{"formula": "amorphous Zn47Al43W10 oxide", "xc": "ML-r2SCAN with HSE06's shift", "remark": "a learned potential made the glass; this method failed a lab check", "predicted Tauc gap energy ET [eV]": 4.07}
{"formula": "amorphous Ta80Hf14Sc6 oxide", "xc": "ML-r2SCAN with HSE06's shift", "remark": "a learned potential made the glass; this method failed a lab check", "predicted Tauc gap energy ET [eV]": 4.72}